ML estimates for real and hypothetical materials (not first-principles results)

* monoclinic V2AgO4 [No. 12]: ML-r2SCAN meta-GGA predicted Eg 0.0 eV